Estimates, from a fitted model

# ML-estimated Debye temperature [K]; ML-estimated highest phonon frequency [meV]; ML-estimated total thermal conductivity [W/mK]; ML-estimated formation enthalpy [eV atom⁻¹]; ML-estimated hardness [GPa]
Ca$_{3}$V$_{2}$Te$_{4}$, 216, 32, 1.88, -1.23, 2.3
SrPdSn$_{5}$ (P4/mmm), 196, 21, 16.2, -0.48, 2.3
ZrNi$_{2}$Hg$_{2}$, 232, 31, 19.5, -0.31, 3.4
Ca$_{2}$Ti$_{2}$Sb$_{2}$OF$_{2}$, 284, 63, 1.74, -2.39, 4.5
BrH10N3, 299, 430, 1.89, -0.41, 0.68
Ce$_{2}$Sn$_{5}$Rh$_{3}$, 243, 28, 2.31, -0.79, 4.3
V$_{0.5}$Ni$_{0.5}$, 448, 33, 36.9, -0.13, 3.8
Fe10SmSe2, 326, 40, 7.4, -0.23, 5.8
CsOs$_{2}$As$_{2}$, 203, 39, 6.9, -0.23, 4.8
Er$_{0.4}$Ce$_{0.6}$, 139, 20, 7.2, -0.07, 0.46
Ba$_{0.42}$Sr$_{0.58}$LaNiO$_{4}$, 373, 81, 3.21, -2.69, 7.2
Mn$_{3}$Sb$_{2}$, 226, 26, 2.77, -0.16, 1.6
SnPd2Te2, 175, 23, 14.1, -0.45, 2.6
GdF$_{2}$, 302, 44, 3.36, -3.83, 4.3
LaRuGe$_{2}$, 295, 33, 10.3, -0.73, 4.7
Ca$_{2}$GdBi$_{7}$, 137, 18, 9.3, -0.57, 1.3